Estimated by a model fitted to DFT

| crystal | symmetry | case | method | result |
|---|---|---|---|---|
| alpha-tin monoxide | P4/nmm | K-Si pair (K(i)–Si(Sn)) | ML-HSE06 hybrid DFT | E_bind for neutral defects (positive if bound) 0.24 eV |
| zinc-blende ZnS | F-43m | Mn on Zn's site next to P on S's site | ML-HSE06 hybrid DFT | E_bind for neutral defects (positive if bound) 1.02 eV |
| monoclinic zirconium dioxide | - | Ga-Cl pair (Ga(O)–Cl(O)) | estimated HSE06 hybrid DFT | E_bind for Cl(O)^{•} + Ga(O)^{•••} ⇌ (Cl(O)-Ga(O))^{••••} (positive if bound) 0.15 eV |
| β-silicon carbide | - | Pd-Cl pair (Pd(C)–Cl(C)) | ML-predicted HSE06 hybrid DFT | E_bind for Cl(C)^{••} + Pd(C)^{×} ⇌ (Cl(C)-Pd(C))^{••} (positive if bound) 1.21 eV |
| ferroelectric orthorhombic hafnia | - | Be-La pair (Be(i)–La(Hf)) | estimated HSE06 hybrid DFT | E_bind for neutral defects (positive if bound) 3.32 eV |
| Cu2O | Pn-3m | As on Cu's site next to W on Cu's site | ML-predicted HSE06 hybrid DFT | E_bind for As(Cu)^{×} + W(Cu)^{×} ⇌ (As(Cu)-W(Cu))^{×} (positive if bound) 0.32 eV |
| 2H-molybdenum disulphide | - | N-C pair (N(i)–C(S)) | ML-predicted HSE06 hybrid DFT | E_bind for neutral defects (positive if bound) 2.19 eV |
| aluminum nitride | - | Cr-Ca pair (Cr(i)–Ca(Al)) | surrogate HSE06 hybrid DFT | E_bind for Ca(Al)′ + Cr(i)^{•} ⇌ (Ca(Al)-Cr(i))^{×} (positive if bound) 0.94 eV |